Neural-network predictions for known or invented materials (not calculations).

ML-r2SCAN predicts that Fe0.65W0.1B0.25 metallic glass (remark: a learned potential made the glass) has a density of 9.00 g/cm³.
ML-r2SCAN+rVV10 gives a-Ge0.32Sb0.18Se0.5 (remark: a learned potential made the glass) a density of 4.96 g/cm³.